Approximate values from a learned model for known or invented materials (not simulated directly):

At the ML-r²SCAN+rVV10 level, GaLi3Ba3Te6 in Cmc21, orthorhombic shows a hydrostatic bulk modulus of 30 GPa.
At the ML-r²SCAN level, Ca2TiOsO6 in P21/c shows a hydrostatic bulk modulus of 196 GPa.